Learned estimates of DFT results (not calculations).

[ML-r²SCAN0] SnMgAg2Se4 (space group Pc, #7) (remark: without LO-TO splitting): top optical phonon = 290 cm-1